Output of a DFT surrogate.

ML-DFT-r2SCAN run on amorphous AlSrBOxNy (Al:Sr:B = 60:26:14, O:N = 77:23) (remark: a learned potential made the glass) finished: static relative permittivity ε_r = 9.6
ML-DFT-r2SCAN run on amorphous Ta0.79Ge0.13La0.08O2.355 (remark: a learned potential made the glass) finished: static relative permittivity ε_r = 17.2
ML-DFT-r2SCAN run on amorphous In0.6Ga0.32Mg0.08O1.46 (remark: a learned potential made the glass) finished: static relative permittivity ε_r = 14.4
ML-DFT-r2SCAN run on amorphous Ge0.44Sn0.42In0.14O1.93 (remark: a learned potential made the glass) finished: static relative permittivity ε_r = 11.8
ML-DFT-r2SCAN run on amorphous SiAlOxNy (Si:Al = 59:41, O:N = 32:68) (remark: a learned potential made the glass) finished: static relative permittivity ε_r = 8.7
ML-DFT-r2SCAN run on amorphous TiHfSiOxNy (Ti:Hf:Si = 60:24:16, O:N = 70:30) (remark: a learned potential made the glass) finished: static relative permittivity ε_r = 24.0
ML-DFT-r2SCAN run on amorphous Si0.61Nb0.33Al0.06O2.135 (remark: a learned potential made the glass) finished: static relative permittivity ε_r = 6.95
ML-DFT-r2SCAN run on amorphous B55Si35Mo10 oxide (remark: a learned potential made the glass) finished: static relative permittivity ε_r = 4.21